Estimated by a model fitted to DFT

compound; functional; remark; ideal work of separation [J m-2]
CuZn(110) on Sc-ended ScB2(11−21) (aluminium diboride structure); estimated r2SCAN+rVV10; this method has passed no lab check, and failed one on pairs that react; 2.1
hexagonal NbAu2(10-10) on orthorhombic CoAsS(010); estimated r2SCAN+rVV10; this method failed a lab check: work of separation; 3.1
orthorhombic MoGe2(101) on hexagonal AuSn(10-11); estimated r2SCAN+rVV10; -; 1.9
hexagonal ScB2(0001) on monoclinic AlWO4(20-1); estimated r2SCAN+rVV10; this method failed a lab check: work of separation; 3.4
tetragonal CuAu(110) on scheelite ZrGeO4(112); estimated r2SCAN+rVV10; this method failed a lab check: work of separation; 1.3
4H-CdBr2(0001) on tetragonal TlInSe2(100); estimated r2SCAN+rVV10; -; 0.2
monoclinic Ga2Se3(010) on cubic CdTe(110); estimated r2SCAN+rVV10; -; 0.4
hexagonal Ta2AlC(0001) on trigonal Sc2C(0001); estimated r2SCAN+rVV10; -; 3.9
orthorhombic KO(010) on InSe(0001) [P6_3/mmc]; estimated r2SCAN+rVV10; -; 0.4